Calculated results with some random noise added

approximate HSE06 run on monoclinic HfO2 (P21/c), Ca on Hf's site next to Sn on Hf's site (remark: the host may rearrange around Ca_Hf–Sn_Hf(0)) finished: transition level above valence band (0/-2) = 1 eV
approximate HSE06 run on alpha-Al2O3, Ti_{Al}–C_{O} complex finished: transition level above valence band (-1/-2) = 6.82 eV
approximate HSE06 run on cubic Y2O3 (Ia-3), Si on Y's site (remark: some electrons of Si_Y(-2) may be the host's own) finished: transition level above valence band (-1/-2) = 5.77 eV
approximate HSE06 run on monoclinic ZrO2 (No. 14), Ge_{Zr}–C_{O} complex (remark: the host may rearrange around C_O–Ge_Zr(+6); C_O–Ge_Zr(+6) may not be converged) finished: transition level above valence band (+6/+4) = 1.8 eV
approximate HSE06 run on hexagonal La2O3 (P-3m1), N on O's site next to N on O's site (remark: N_O–N_O(+4) may not be converged; a level of N_O–N_O may be missing) finished: transition level above valence band (+4/+3) = 1.75 eV
approximate HSE06 run on hexagonal BN, H_{i}–Be_{B} complex finished: transition level above valence band (0/-2) = 3.82 eV
approximate HSE06 run on α-quartz SiO2, Cu_{i}–C_{Si} complex (remark: C_Si–Cu_i(-2) can rearrange into a lower defect; the host may rearrange around C_Si–Cu_i(-2); some electrons of C_Si–Cu_i(-2) may be the host's own; C_Si–Cu_i(-3) can rearrange into a lower defect; the host may rearrange around C_Si–Cu_i(-3); some electrons of C_Si–Cu_i(-3) may be the host's own; C_Si–Cu_i(-3) may not be converged; C_Si–Cu_i can rearrange into a lower defect) finished: transition level above valence band (-2/-3) = 7.35 eV
approximate HSE06 run on HfZrO4 (hafnium zirconium oxide) (No. 7), W_{Hf}–Si_{Hf} complex, an ordered alloy (remark: some electrons of Si_Hf–W_Hf(-3) may be the host's own; some electrons of Si_Hf–W_Hf(-6) may be the host's own; Si_Hf–W_Hf(-6) may not be converged; the host may rearrange around Si_Hf–W_Hf(-6)) finished: transition level above valence band (-3/-6) = 5.67 eV
approximate HSE06 run on 4H-SiC (P63mc), B on C's site next to B on Si's site finished: transition level above valence band (-1/-2) = 2.06 eV
approximate HSE06 run on ZrSiO4 (I41/amd), N on O's site next to a vacancy of O finished: transition level above valence band (-1/-3) = 6.36 eV
approximate HSE06 run on beta-Ga2O3 (C2/m), Zn on Ga's site next to Zn on Ga's site finished: transition level above valence band (0/-1) = 1.41 eV
approximate HSE06 run on wurtzite BeO, V_{O}–B_{Be} complex (remark: B_Be–v_O(-3) can rearrange into a lower defect; B_Be–v_O(-5) can rearrange into a lower defect; B_Be–v_O(-5) is lower with its parts further apart; some electrons of B_Be–v_O(-5) may be the host's own; B_Be–v_O(-5) may not be converged; B_Be–v_O can rearrange into a lower defect) finished: transition level above valence band (-3/-5) = 9.19 eV
approximate HSE06 run on cubic In2O3, W_{In}–C_{O} complex (remark: C_O–W_In(+5) has rearranged away from the named sites; the host may rearrange around C_O–W_In(+5); C_O–W_In(+5) may not be converged; a level of C_O–W_In may be missing) finished: transition level above valence band (+5/+3) = 0.86 eV
approximate HSE06 run on GaN (gallium nitride), Li_{Ga} center finished: transition level above valence band (-1/-2) = 0.74 eV
approximate HSE06 run on beta-Si3N4 (P63/m), Sn on Si's site finished: transition level above valence band (0/-2) = 4.38 eV
approximate HSE06 run on HfSiO4 (No. 141), V_{Hf}–P_{Si} complex (remark: P_Si–v_Hf(-5) may not be converged; P_Si–v_Hf can rearrange into a lower defect) finished: transition level above valence band (-3/-5) = 6.6 eV